Estimates for ideal, clean interfaces

Task: estimate the ML-r²SCAN+rVV10 result for Fd-3m YRh2(111) on P6322 Ni3N(0001).
Answer: work of separation 3.88 J/m²

Q: What does ML-r²SCAN+rVV10 give for thulium(10-10) deposited on Zr3GeO8(001) (remark: this method failed a lab check: work of separation)?
A: The work of separation is 3.63 J/m².

Task: estimate the ML-r²SCAN+rVV10 result for vanadium aluminum carbide (0001) deposited on gallium(001).
Answer: work of separation 3.85 J/m²

Q: What does ML-r²SCAN+rVV10 give for platinum silicide (100) deposited on hexagonal niobium nitride (10-10)?
A: The work of separation is 1.95 J/m².